| formula | symmetry | functional | result |
|---|---|---|---|
| Li2Al3Cd3AgTe9 | P-1 | ML-r2SCAN with spin–orbit coupling | linear-in-k valence-band spin-splitting parameter 0.1436 eV Å |
| Fe4 Pt1 V5 | P4/mmm, tetragonal | ML-DFT-r2SCAN | dip reflectance 51.1 % |